* trigonal Na2MgTiTlF9 (P312): ML-HSE06 high-frequency relative permittivity 2.15
* trigonal AlAsTe3 (P-31m): ML-r2SCAN and r2SCAN+rVV10 high-frequency relative permittivity 17.1
* triclinic Ba3SrHf3NpTe12 (P-1): ML-r²SCAN electronic part of the relative permittivity at the r²SCAN level 9.5
* cubic Ca6Ge2PCl (Fm-3m): ML-HSE06 high-frequency relative permittivity 11.2
* Tl2MgCl4 (I4/mmm): ML-HSE06 high-frequency relative permittivity 3.63
* triclinic CsScGe2TeO8 (P-1): ML-HSE06 high-frequency relative permittivity 3.17
* trigonal BaGeTeO6 (P312): ML-HSE06 high-frequency relative permittivity 3.12
* monoclinic Sr3ScInSb4 (P2_1/m): ML-r2SCAN and r2SCAN+rVV10 high-frequency relative permittivity 10.1
* Na2NiC6 (P4/mmm): ML-HSE06 high-frequency relative permittivity 3.65
* cubic K4CrB12H17 (Fm-3): ML-r²SCAN high-frequency relative permittivity 2.81
* Sr2Cu2ThSe5 (C2/m): ML-r²SCAN electronic part of the relative permittivity at the r²SCAN level 7.08
* hexagonal Ca3GeO5 (P6_3mc): ML-HSE06 high-frequency relative permittivity 3.07